Estimated by a model fitted to DFT

Task: estimate the estimated DFT-HSE06 result for a complex of a substitutional arsenic impurity at the carbon site and a substitutional scandium impurity at the silicon site (As(C)–Sc(Si)) in 4H-silicon carbide.
Answer: binding energy for neutral pair from neutral constituents (isolated defects minus complex) 3.24 eV

Q: What does ML-DFT-HSE06 give for a complex of a substitutional calcium impurity at the hafnium site and a substitutional iron impurity at the hafnium site (Ca(Hf)–Fe(Hf)) in monoclinic hafnium dioxide (No. 14)?
A: The binding energy for (Ca(Hf)–Fe(Hf)) (q = -3) formed from Ca(Hf) (q = -2) + Fe(Hf) (q = -1) (isolated defects minus complex) is -0.24 eV.

Task: estimate the ML-predicted DFT-HSE06 result for Au on Ge's site next to interstitial O in zinc-blende SiGe (F-43m) (an ordered alloy).
Answer: binding energy for (Au(Ge)–O(i)) (q = -1) formed from Au(Ge) (q = -1) + O(i) (q = 0) (isolated defects minus complex) 0.58 eV

Q: What does estimated DFT-HSE06 give for a complex of a gallium monovacancy and an interstitial nickel atom (V(Ga)–Ni(i)) in zinc-blende gallium(III) arsenide?
A: The binding energy for (V(Ga)–Ni(i)) (q = -1) formed from V(Ga) (q = -1) + Ni(i) (q = 0) (isolated defects minus complex) is 1.77 eV.